Crystal & Functional & Remark & n-type SBH [eV] \\
\hline
monolayer SnO on Ni(100) & ML-r2SCAN+rVV10 with HSE06 band edges & this method failed a lab check & 1.87 \\